Machine-learning estimates, not calculations

| formula | functional | remark | result |
|---|---|---|---|
| Sr(001) in contact with SrMoO4(001) | surrogate r²SCAN+rVV10 | this method failed a lab check: a work of adhesion's change between two substrates | interface separation energy 0.8 J m⁻² |
| Fm-3m NiO(100) on I4/mmm Sr2ZnN2(001) | surrogate r²SCAN+rVV10 | - | work of separation per unit area 0.9 J m⁻² |
| cubic LaPd3(110) on top of B2 TiTc(100) | surrogate r²SCAN+rVV10 | - | work of separation per unit area 3.8 J m⁻² |
| P63/mmc NbSe2(0001) on C2/m ZnV2O6(10-1) | surrogate r²SCAN+rVV10 | this method failed a lab check: work of separation | work of separation per unit area 0.3 J m⁻² |
| cubic Ir(110) on top of cubic K2PtCl6(110) | surrogate r²SCAN+rVV10 | this method failed a lab check: work of separation | work of separation per unit area 1.4 J m⁻² |
| Ca(001) in contact with YTaO4(010) | surrogate r²SCAN+rVV10 | this method failed a lab check: a work of adhesion's change between two substrates | interface separation energy 1 J m⁻² |
| bcc W(111) on top of AuCu3-type TmIn3(100) | surrogate r²SCAN+rVV10 | - | work of separation per unit area 3.2 J m⁻² |
| tetragonal Zr2Ni(101) on top of cubic LiCl(100) | surrogate r²SCAN+rVV10 | this method failed a lab check: work of separation | work of separation per unit area 0.6 J m⁻² |
| Fd-3m LaNi2(110) on Imm2 Cu2GeTe3(010) | surrogate r²SCAN+rVV10 | - | work of separation per unit area 2.4 J m⁻² |
| hexagonal Re(10-10) on top of cubic PtAl(110) | surrogate r²SCAN+rVV10 | - | work of separation per unit area 3.7 J m⁻² |
| orthorhombic La3TaO7(001) on top of cubic AlP(110) | surrogate r²SCAN+rVV10 | - | work of separation per unit area 1.8 J m⁻² |
| Al(111) on MoC(10−11) (tungsten carbide structure) | surrogate r²SCAN+rVV10 | this method has passed no lab check, and failed one on pairs that react | interface separation energy 3.4 J m⁻² |
| TaN(11-20) [P-62m] on top of cubic NaF(100) | surrogate r²SCAN+rVV10 | this method failed a lab check: work of separation | work of separation per unit area 0.3 J m⁻² |
| R-3m RbLuSe2(10-14) on Fm-3m K2S(110) | surrogate r²SCAN+rVV10 | - | work of separation per unit area 0.4 J m⁻² |
| cubic TiIr3(110) on top of tetragonal CuGaS2(110) | surrogate r²SCAN+rVV10 | this method failed a lab check: work of separation | work of separation per unit area 2.7 J m⁻² |
| P63/mmc Ru(0001) on I4/mmm La2BiO2(101) | surrogate r²SCAN+rVV10 | - | work of separation per unit area 2.2 J m⁻² |